1. Al2Mg3Ge3O12 (space group Ia-3d, No. 230): ML-r²SCAN (remark: without LO-TO splitting) ω_max(Γ) 899 1/cm
2. chalcopyrite SnMgSb2: ML-r²SCAN (remark: without LO-TO splitting) ω_max(Γ) 255 1/cm
3. VKN2 (space group Fd-3m, No. 227): ML-r²SCAN (remark: without LO-TO splitting) ω_max(Γ) 1010 1/cm
4. Sc2Sr2S5 (space group Ima2, No. 46): ML-r²SCAN (remark: without LO-TO splitting) ω_max(Γ) 407 1/cm
5. PdDy2C6 (space group R-3m, No. 166): ML-HSE06 (remark: without LO-TO splitting) ω_max(Γ) 1989 1/cm
6. Li3VS4 (space group Ima2): ML-r2SCAN+rVV10 (remark: without LO-TO splitting) ω_max(Γ) 510 1/cm
7. Y2RbCl7 (space group Pnma, No. 62): ML-r2SCAN+rVV10 (remark: without LO-TO splitting) ω_max(Γ) 311 1/cm
8. Ba2Ag2TeSF2 (space group P4mm): ML-r²SCAN (remark: without LO-TO splitting) ω_max(Γ) 267 1/cm
9. In2ZnGeN4 (space group Pmn2_1, No. 31): ML-r²SCAN (remark: without LO-TO splitting) ω_max(Γ) 711 1/cm
10. ScRb3F6 (space group P2_1/c, No. 14): ML-r²SCAN (remark: without LO-TO splitting) ω_max(Γ) 514 1/cm
11. FeAl2F8 (space group P6_122, No. 178): ML-r2SCAN+U+rVV10 (remark: without LO-TO splitting) ω_max(Γ) 736 1/cm
12. TlHfBaP3Se11 (space group P2_1/m, No. 11): ML-r2SCAN+rVV10 (remark: without LO-TO splitting) ω_max(Γ) 479 1/cm
13. BiPbNaF6 (space group P321, No. 150): ML-r2SCAN+U (remark: without LO-TO splitting) ω_max(Γ) 429 1/cm
14. Pu2GdSe2O4 (space group P-1, No. 2): ML-r²SCAN (remark: without LO-TO splitting) ω_max(Γ) 563 1/cm
15. Ca5TeS4 (space group C2/m, No. 12): ML-r2SCAN+rVV10 (remark: without LO-TO splitting) ω_max(Γ) 294 1/cm
16. Nb4AgNa3O12 (space group Im-3, No. 204): ML-HSE06 (remark: without LO-TO splitting) ω_max(Γ) 882 1/cm
17. VBiBa2O6 (space group Cmc2_1, No. 36): ML-r²SCAN (remark: without LO-TO splitting) ω_max(Γ) 867 1/cm
18. Na3LaSc2Se6 (space group C2/m): ML-r2SCAN+rVV10 (remark: without LO-TO splitting) ω_max(Γ) 252 1/cm
19. TlK2F3 (space group C2/m, No. 12): ML-r²SCAN (remark: without LO-TO splitting) ω_max(Γ) 271 1/cm
20. C15H22O3 (space group P1, No. 1): ML-r²SCAN (remark: without LO-TO splitting) ω_max(Γ) 3135 1/cm
21. La4Mo3O12 (space group R-3): ML-PBEsol (remark: without LO-TO splitting) ω_max(Γ) 712 1/cm
22. Hg6Be2Sb2Se11 (space group P1, No. 1): ML-r²SCAN (remark: without LO-TO splitting) ω_max(Γ) 511 1/cm
23. AlGa2S4 (space group P-3m1, No. 164): ML-r2SCAN+rVV10 (remark: without LO-TO splitting) ω_max(Γ) 458 1/cm
24. NbScCa2O6 (space group R3, No. 146): ML-r²SCAN (remark: without LO-TO splitting) ω_max(Γ) 783 1/cm
25. ScNiBa2O4 (space group P4/mmm, No. 123): ML-r2SCAN0 (remark: without LO-TO splitting) ω_max(Γ) 699 1/cm
26. Ga4Nd2O9 (space group Pbam, No. 55): ML-PBEsol+U (remark: without LO-TO splitting) ω_max(Γ) 821 1/cm
27. ZnCd2Te2Se (space group Imm2, No. 44): ML-r2SCANh (remark: without LO-TO splitting) ω_max(Γ) 199 1/cm
28. Sc3ONSe2 (space group C2/m, No. 12): ML-r²SCAN (remark: without LO-TO splitting) ω_max(Γ) 673 1/cm
29. Ga4AgP3Se2 (space group I-4m2, No. 119): ML-r2SCAN+rVV10 (remark: without LO-TO splitting) ω_max(Γ) 380 1/cm
30. AlCuSi2AsP3 (space group P1, No. 1): ML-r2SCANh (remark: without LO-TO splitting) ω_max(Γ) 500 1/cm
31. Fe24Mg7O39 (space group P-1, No. 2): ML-r2SCAN+U (remark: without LO-TO splitting) ω_max(Γ) 666 1/cm
32. Pb4SeS2 (space group R-3m, No. 166): ML-r²SCAN (remark: without LO-TO splitting) ω_max(Γ) 189 1/cm